The following values are all machine-learning estimates of the named functional's results, rather than calculations or measurements. Some random noise has been added.

Q: What is the ML-estimated HSE06 pair binding energy (energy cost of separating the pair) for neutral pair from neutral constituents for a N_Si-Pt_Si pair in zinc-blende Si0.5Ge0.5 (F-43m, No. 216, an ordered alloy)? A: about 1.1 eV.
Result for Pd_Ge-As_Si in zinc-blende Si0.5Ge0.5 (chemically ordered alloy), ML-estimated HSE06 level, binding energy of the complex for neutral defects (positive means attraction): about 1.6 eV.
In the case of a complex of one vacancy and four P on adjoining lattice sites in diamond-cubic germanium with the Zr_i defect attached (remark: all defects neutral), the stepwise interstitial binding energy from ML-estimated HSE06 is 2.6 eV.
Our ML-estimated HSE06 estimate of the trapping energy (energy released when the neutral cluster binds one more neutral interstitial) for a single Cr interstitial trapped by a vacancy with three Be on neighbouring lattice sites in diamond-cubic Ge is 2.3 eV.
In the case of F_i-Be_Si in zincblende SiGe (ordered alloy phase), the E_bind for neutral defects (> 0 is attractive) from ML-estimated HSE06 is 1.3 eV.
